This document contains no calculations or measurements, only machine-learned estimates of what each named method would give. Some random noise has been added.

ML-r2SCAN | CuS2 on Si(100) with the Pt_i defect at the interface (remark: an idealized interface) | segregation energy per dopant atom | -0.7 eV
Turning to substitutional Zn at the interface of Cr3Si on SiGe(110) (remark: an idealized interface), the ML-r2SCAN segregation energy (energy change on moving the dopant from inside the semiconductor to its most stable interface site) amounts to -1.32 eV.
At the ML-HSE06 level, the neutral-interstitial binding energy for germanium (Ge) containing Pt at an interstitial site attached to the dopant-decorated vacancy Te3V is 1.6 eV.
According to ML-r2SCAN, the interface segregation energy (lowest-energy interface site minus semiconductor bulk site) for the ZrPt3 (relaxed from COD 1522858)/Ge(110) interface with Nb at an interstitial site (remark: an idealized interface) equals -2.71 eV.
Applied to a vacancy with one Al and one Ga on neighbouring lattice sites in silicon (remark: all defects neutral), ML-HSE06 gives the total binding energy as about 2.83 eV.
When Sb on Si's site next to vanadium on Si's site in diamond cubic Si (Fd-3m) is treated with ML-HSE06, the binding energy Eb (isolated defects minus complex) for neutral defects is 1.1 eV.
The short answer is that the ML-r²SCAN+rVV10 relaxed separation work (lower of the values for leaving the impurity on the film or on the substrate) for WC-terminated W2C(110) coated with Ca(001), with 11.7 F atoms per square nanometre at the boundary (remark: this method has passed no lab check, and failed one on pairs that react) is 2.69 J/m2.
ML-HSE06 predicts the pairing energy for neutral defects (> 0 is attractive) for Cl$_{\mathrm{O}}$–Mg$_{\mathrm{Si}}$ in Si$_2$N$_2$O (Cmc2$_1$, No. 36) to be 6.2 eV.
For a system consisting of a La atom occupying a Ge lattice site neighboring a Ni atom occupying a Si lattice site (La_{Ge}–Ni_{Si}) in zinc blende Si0.5Ge0.5 (ordered alloy structure), the ML-HSE06 binding energy (positive if they attract) (between neutral defects) is 2.0 eV.
At the ML-HSE06 level, the binding energy of the complex for neutral defects (positive = bound) for a vacancy of N next to interstitial Pt in wurtzite GaN (P63mc) is 5.3 eV.
With exchange and correlation described by ML-r²SCAN+rVV10, the film-substrate work of separation (including relaxation, with the impurity remaining on the surface where it is more stable) for TiN(001) in contact with tetragonal zirconia-type HfO2(101) across an interface containing 0.20 ML of F (remark: this method failed a lab check: a work of adhesion's change between two substrates) is 1.6 J/m2.
The ML-HSE06 functional places the pair binding energy (isolated defects minus complex) for neutral pair from neutral constituents for Pd on Ge's site next to interstitial B in zinc-blende SiGe (F-43m, an ordered alloy) at about 3.4 eV.
At the ML-r2SCAN level, the relaxed interfacial work of separation for WSi2(001) covered first with Zr at a dose of 3.2e14 cm^-2 and then with K(110) (remark: not checked against measurements) is 0.60 J/m2.
In the ML-HSE06 description of a vacant site bordered by two Zn in substitutional positions in diamond cubic Si (Fd-3m) after capturing the vanadium interstitial, the neutral-interstitial binding energy is 2.3 eV.
Based on ML-r2SCAN, the relaxed adhesion energy (work per area to split the interface, minimized over which surface keeps the impurity) for the Au(001)/WB(112) stack with 5.2 O atoms per square nanometre between the layers (remark: not checked against measurements) is estimated at 0.3 J/m2.
If you need the impurity-modified work of separation for the interface between Ag(001) and TiN(110) containing 5.3 atoms of Al per square nanometre (remark: this method has passed no lab check, and failed one on pairs that react), ML-r²SCAN+rVV10 gives 2.2 J/m2.
